Q: What does ML-r2SCAN+rVV10 shifted to the HSE06 gap give for K6Ce3Co2SnTe8Se4 [Pmm2]?
A: The refractive index n (λ = 589 nm) is 2.76.

Task: estimate the ML-r2SCAN+rVV10 shifted to the HSE06 gap result for Li2Sn2NpO6 [P-3].
Answer: refractive index n (λ = 589 nm) 2.20

Q: What does ML-r2SCAN shifted to the HSE06 gap give for monoclinic Zn₂Rb₂OSe₂ [C2/m]?
A: The refractive index n (λ = 589 nm) is 2.16.

Task: estimate the ML-r2SCAN+rVV10 shifted to the HSE06 gap result for monoclinic TlTbSi₂Te₃Se₃ [P2₁/m].
Answer: refractive index n (λ = 589 nm) 3.19

Q: What does ML-r2SCAN+U shifted to the HSE06 gap give for monoclinic ScFeCaO₄ [P2₁/c]?
A: The refractive index n (λ = 589 nm) is 2.06.

Task: estimate the ML-r2SCAN+rVV10 shifted to the HSE06 gap result for monoclinic CrYLiSbBr₇ [P2₁].
Answer: refractive index n (λ = 589 nm) 2.13

Q: What does ML-r2SCAN+rVV10 shifted to the HSE06 gap give for rhombohedral Mg₂K₉Cs₃I₁₆ [R-3]?
A: The refractive index n (λ = 589 nm) is 1.81.

Task: estimate the ML-r2SCAN shifted to the HSE06 gap result for Tl2Hf(PO4)2 [P-3].
Answer: refractive index n (λ = 589 nm) 1.83

Q: What does ML-r2SCAN+U shifted to the HSE06 gap give for BaCoO2I [Cmcm]?
A: The refractive index n (λ = 589 nm) is 2.04.

Q: What does ML-r2SCAN shifted to the HSE06 gap give for orthorhombic CaCdSe₂ [Pmc2₁]?
A: The refractive index n (λ = 589 nm) is 2.45.

Task: estimate the ML model of an independent-particle absorption spectrum (r2SCAN, shifted to G0W0's gap) result for Be4ZrN4 [I422].
Answer: refractive index n (λ = 589 nm) 2.47

Task: estimate the ML-r2SCAN+rVV10 shifted to the HSE06 gap result for triclinic C₄H₁₀Cl₃Fe₂O₂U [P-1].
Answer: refractive index n (λ = 589 nm) 1.80